Compound	Space group	Case	Method	Remark	Result
BiPdTe	P21/c	-	ML-r2SCAN+rVV10	-	plasma energy ħω_p 3.30 eV
N8H6Cl2I3S6	Cmcm	-	ML-r2SCAN+rVV10	-	plasma energy ħω_p 1.42 eV
C26H30N12O8	P-1	substitutional Nb impurity at the N site	ML-r2SCAN with HSE06 band edges	further charges may be stable	acceptor ionization energy (0/−) 2.82 eV
P-3m1 Ta2C (0001) grown on Fm-3m CdO (100)	-	-	ML-r2SCAN+rVV10	this method failed a lab check	work of separation per unit area 3.53 J m⁻²
C12H17N3O3	P-1	-	ML-r2SCAN+rVV10	-	electron band mass 7.3 m_0
Pt3InC	Pm-3m	-	ML-DFT-r2SCAN	-	shear elastic modulus 39.5 GPa
C6H9BBr3P	P21/c	-	ML-r2SCAN+rVV10	-	hole effective mass m_p* 6.5 m_0
CdTe (cadmium telluride)	F-43m	(100) slab	ML-RPBE	-	adsorption energy of OOH calculated with the RPBE functional 4.39 eV